{"formula": "MgCaSi2O6", "sg": "C2/c", "xc": "ML-r²SCAN", "energy separation between the two lowest conduction bands [eV]": 1.61}
{"formula": "monoclinic Rb2NaVO4", "sg": "No. 11", "xc": "ML-r²SCAN", "energy separation between the two lowest conduction bands [eV]": 0.01}